Compound	Space group	System	Theory	Result
Pt$_{6}$Sn$_{4}$B	P6$_{3}$/mmc	(10-10) face	ML-r2SCAN	surface energy 0.89 J/m2
RbCd$_{4}$As$_{3}$	P4/mmm	-	ML-GW (G0W0@r²SCAN)	predicted band gap 0.74 eV